Crystal, Symmetry, Functional, Electron mass (along c) [m_e]
SnV2SeO8, Cmmm, ML-r2SCAN+U, 1.18